Estimates, from a fitted model

ML-estimated E_g [electron-volts]
ScLiTe₂ 1.16
KCuPdS₃ (space group Cmcm) 1.10
Na0.9Ag0.1F 6.51
Hf3Mg9Ge2S19 2.63
Cu₂.₇₅Ca₀.₂₅NO₀.₃₉₆ 1.30
Bi2Te2.55Se0.45 0.23
CuP₀.₉₄HSe₀.₀₆O₄ 3.21
Al₀.₈Ga₀.₂N 5.32
CsNb₃(TeO₆)₂ 3.49
Sr₂Ca₀.₉₅Eu₀.₀₅Ga₂As₄ 0.91
NaAuO₂ 1.72
K₂Zn₀.₈₅Cd₀.₁₅Cl₄ 5.54
Sm₃Ga₅O₁₁.₈₅B₀.₁₅ 4.79
NdPPb₃O₇ 3.37
Nb6CoHO17 2.52
Na₂MgGe₃Se₈ (space group P2₁2₁2₁) 2.28
Sn₀.₉₅Cu₀.₀₅S 1.07
Al₀.₇₁Fe₂.₂₉O₄ 1.25
S₀.₉₃Te₀.₀₇Zn 3.30
Si₀.₁₁Ge₀.₈₉ 0.82
In₀.₂₅Bi₁.₇₅Se₃ 0.59
GeH₂ 4.64
BaTi0.85Ta0.15O3 (space group Amm2) 3.47
Rb₁.₅₆Ni₀.₈₅Ti₇.₁₅O₁₆ 2.50
ZrSbN₃ 1.86
Al₂FeSe₄ 1.93
CaY₂O₄ 5.65
KZrCu2PS6 2.07
Ga₄InS₂ 1.18
Pb₂Se₀.₃S₁.₇ 0.41
SbH₃ 4.22
Rb₂Yb₀.₆Ga₁.₄P₂S₉ 2.39